Rough figures, taken from calculations and perturbed at random

Task: estimate the approximate HSE06 result for a complex of substitutional Y on the Zr site and substitutional Sr on the Hf site in monoclinic HZO (HfZrO4) in #7 (ordered alloy) (remark: the host may rearrange around Sr_Hf–Y_Zr(0)).
Answer: transition level above valence band (0/-1) 0.74 eV